Estimates, from a fitted model

Each compound, then its ML-estimated band gap [eV]
Sr2MgB6S12 = 3.52
Ga0.2Sb1.8Te0.3 = 0.40
In0.25Al0.75As = 2.10
Rb2SiAs2 = 1.57
K1.9Li0.1Gd2As2Se9 = 1.61
Cr2TiSe4 = 0.54
Mo0.1O2W0.9 = 1.03
Cu0.8Rb0.2AlSiSe4 = 2.65